Learned estimates of DFT results for real and hypothetical materials (not calculations).

According to ML-HSE06 + spin-orbit coupling, Zn0.375Cd0.625Se/GaP on GaAs(001) (remark: this method failed a lab check) has a VBO (Zn0.375Cd0.625Se relative to GaP) of -0.37 eV.
According to ML-HSE06 + spin-orbit coupling, the Cd0.8125Hg0.1875S/Al0.75Ga0.25As0.4375Sb0.5625 heterojunction, pseudomorphic on InP(001) (remark: this method failed a lab check) has a VBO (Hg0.1875Cd0.8125S relative to Al0.75Ga0.25As0.4375Sb0.5625) of -1.41 eV.
According to ML-HSE06 + spin-orbit coupling, the GaSb0.3125As0.6875/Ge heterojunction, pseudomorphic on GaAs(001) (remark: this method failed a lab check) has a VBO (GaAs0.6875Sb0.3125 relative to Ge) of -0.12 eV.
At the ML-HSE06 + spin-orbit coupling level, the Ga0.1875In0.8125As/Al0.8125Ga0.1875As0.375Sb0.625 heterojunction, pseudomorphic on AlAs0.375Sb0.625(001) (remark: this method failed a lab check) shows a VBO (In0.8125Ga0.1875As relative to Al0.8125Ga0.1875As0.375Sb0.625) of -0.10 eV.
At the ML-HSE06 + spin-orbit coupling level, GaAs0.9375P0.0625/In0.625Al0.3125Ga0.0625P on GaAs(001) (remark: this method failed a lab check) shows a VBO (GaAs0.9375P0.0625 relative to In0.625Al0.3125Ga0.0625P) of 0.56 eV.
At the ML-HSE06 + spin-orbit coupling level, In0.75Al0.25As/InAs0.1875P0.8125 on InP(001) (remark: this method failed a lab check) shows a VBO (In0.75Al0.25As relative to InAs0.1875P0.8125) of 0.26 eV.
At the ML-HSE06 + spin-orbit coupling level, the GaP0.375As0.625/Al0.9375In0.0625P heterojunction, pseudomorphic on GaAs(110) (remark: this method failed a lab check) shows a VBO (GaAs0.625P0.375 relative to In0.0625Al0.9375P) of 0.78 eV.
At the ML-HSE06 + spin-orbit coupling level, In0.6875Ga0.3125P/In0.5625Al0.4375As on InAs(001) (remark: this method failed a lab check) shows a VBO (In0.6875Ga0.3125P relative to In0.5625Al0.4375As) of 0.00 eV.